Predictions of a model fitted to DFT for possibly hypothetical materials (not first-principles results)

ML-r²SCAN run on monoclinic WMgTe3O12 (P2) finished: total (electronic + ionic) dielectric constant = 16.4
ML-r2SCAN and r2SCAN+rVV10 run on monoclinic SnSrBa2S4 (P2/m) finished: total (electronic + ionic) dielectric constant = 37.3